Learned estimates of DFT results for real and hypothetical materials:

[ML-HSE06 + SOC] InGaAs (In fraction 0.0625)/Hg0.0625Cd0.9375S0.75Se0.25 heterostructure on a (001) GaAs substrate (remark: this method failed a lab check): conduction band offset (Hg0.0625Cd0.9375S0.75Se0.25 relative to In0.0625Ga0.9375As) = -0.57 eV